Output of a DFT surrogate for real and hypothetical materials.

Lu₄Nb₁₂Bi₅P₃C₈ [#160] was studied in ML-r2SCAN, where its estimated band gap equals 0.00 eV.

Within ML-r2SCAN, intermetallic Mg₅VRh₆ [#65] is found to have a formation energy of -0.52 eV/atom.

Within ML-r2SCAN, the (112̄3) surface of intermetallic K₈Na₃Tl₁₃ [#166] is found to have a work function of 2.44 eV.

The (101̄0) surface of intermetallic Sc₅Bi₃ [#193] was studied in ML-r2SCAN+rVV10, where its surface energy equals 1.01 J/m2.

Within ML-HSE06, silicon incorporated on the gallium sublattice in intermetallic RuGa₂ [#70] (remark: further charges may be stable) is found to have a transition level above valence band (+1/0) of 0.58 eV.

Sulfur incorporated on the nitrogen sublattice in indium gallium nitride (In₃GaN₄) [#8] was studied in ML-HSE06 (remark: further charges may be stable), where its transition level above valence band (+1/0) equals 0.96 eV.

a Cd₀.₃₇₅Mg₀.₆₂₅Te/Cd₀.₇₅Mg₀.₂₅Te heterostructure grown on MgTe(110) was studied in ML-HSE06+SOC (remark: this method failed a lab check), where its electron barrier from the first layer into the second equals -0.33 eV.

Within ML-HSE06+SOC, Cd0.9375Mg0.0625S/GaP on In0.375Al0.625As(001) (remark: this method failed a lab check) is found to have an electron barrier from the first layer into the second of 0.33 eV.

Within ML-r2SCAN with HSE06 band edges, Ca on Ge's site in Cu2ZnGeS4 [I-42m] (in the growth that favours it most) (remark: further charges may be stable) is found to have a formation energy with Fermi level in mid gap of 2.72 eV.

Within ML-HSE06, NaCrOF₄ [#2] is found to have an estimated band gap of 2.91 eV.

The (101̄4) surface of niobium molybdenum carbide (NbMo₂C₂) [#166] was studied in ML-r2SCAN, where its work function equals 3.94 eV.

Within ML-r2SCAN, the (111) surface of zinc gallium oxide (ZnGa₂O₄) [#227] (from the bulk band edges) is found to have an ionization potential of 5.37 eV.

an InAs₀.₉₃₇₅Sb₀.₀₆₂₅/Al₀.₅₆₂₅Ga₀.₄₃₇₅As₀.₄₃₇₅Sb₀.₅₆₂₅ heterostructure grown on InAs(001) was studied in ML-HSE06+SOC (remark: this method failed a lab check), where its hole barrier from the first layer into the second equals -0.15 eV.

Within ML-r2SCAN+U, NbPO4·H2O [C2/c] is found to have a formation energy of -2.15 eV/atom.

R3m InSe(0001) on Fm-3m Rh(111) was studied in ML-r2SCAN+rVV10 (remark: this method failed a lab check), where its work of separation equals 1.26 J/m².

Pb(001) on BeO(10−10) (wurtzite structure) was studied in ML-r2SCAN+rVV10 (remark: this method failed a lab check), where its work of separation equals 0.33 J/m².